{"compound": "nickel sulphate (NiSO₄)", "space_group": "Cmcm, no. 63", "system": "(061)-oriented surface, from the bulk band edges", "method": "ML-r²SCAN+U", "ionization energy [eV]": 8.44}
{"compound": "mercury gallium sulfide (HgGa₂S₄)", "space_group": "Fd3̄m, no. 227", "system": "(211)-oriented surface", "method": "ML-r²SCAN", "ionization energy [eV]": 6.00}
{"compound": "Ir₂P(100)/BaMoO₄(001)", "method": "ML-r²SCAN+rVV10 with HSE06 band edges", "remark": "this method failed a lab check", "electron barrier [eV]": 1.25}
{"compound": "Mn13 Ni5 O24", "space_group": "I4̄m2, no. 119", "method": "ML-r²SCAN+U", "shear modulus [GPa]": 63}
{"compound": "Bi2 Hf1 Se6 Sn1(010) surface", "space_group": "Pmc2₁, no. 26", "method": "ML-r²SCAN+rVV10", "ionization energy [eV]": 5.35}
{"compound": "Hf3 N2 Sc1(150) surface", "space_group": "Cm, no. 8", "method": "ML-GGA-PBEsol", "surface energy [J/m2]": 2.02}
{"compound": "a-Sr–Si–O–N (30.4 at.% Sr, 16.4 at.% Si, 33.6 at.% O and 19.7 at.% N)", "method": "ML-HSE06", "remark": "a learned potential made the glass", "estimated gap with tail states [eV]": 2.96}
{"compound": "ScAs–BAs(001) interface", "method": "ML-r²SCAN", "interface energy [J/m²]": 1.13}
{"compound": "Ag3 Li1 S8 Sc4", "space_group": "C2, no. 5", "method": "ML-HSE06", "estimated band gap [eV]": 1.98}
{"compound": "Ra2CrPuO6", "space_group": "Fm-3m", "method": "ML-HSE06", "estimated band gap [eV]": 2.63}
{"compound": "Bi1 Fe1 Ni1 Ti1", "space_group": "P2₁, no. 4", "method": "ML-r²SCAN+rVV10", "estimated band gap [eV]": 0.00}
{"compound": "potassium magnesium trifluoride (KMgF₃)", "space_group": "P6₃/mmc, no. 194", "system": "(101̄0)-oriented surface", "method": "ML-r²SCAN+rVV10", "surface energy [J/m2]": 0.67}
{"compound": "Na(110) on La2SiO5(−101) (X1 oxyorthosilicate structure)", "method": "ML-r²SCAN+rVV10", "remark": "this method failed a lab check", "work of separation [J/m²]": 0.54}
{"compound": "CaMg/Al₂O₃ interface", "method": "ML-r²SCAN", "remark": "a learned potential made the glass; this method failed a lab check", "effective work function [eV]": 3.29}
{"compound": "Ba9 Ga4 Sb12 Sr3", "space_group": "Cmce, no. 64", "system": "point defect Sb_Ga", "method": "ML-r²SCAN+rVV10 with HSE06 band edges", "remark": "further charges may be stable", "transition level above valence band (+1/0) [eV]": 0.28}
{"compound": "BaGeF₆(112̄0)/MgB₄(001)", "method": "ML-r²SCAN+rVV10 with HSE06 band edges", "valence offset (film less substrate) [eV]": -6.98}